Learned estimates of DFT results for possibly hypothetical materials.

compound, symmetry, system, method, specific surface energy [J/m^2]
sodium orthoniobate (Na3NbO4), C2/m, (311) slab, ML-r²SCAN, 0.69
Na3Bi, P63/mmc, (21-30) surface, ML-r2SCAN+rVV10, 0.39
Tl2ZnCr2As2Se8, Cc, (101) surface, ML-r2SCAN+rVV10, 0.42
Rb3Ge2Br7, P21/c, (111) slab, ML-r2SCAN+rVV10, 0.21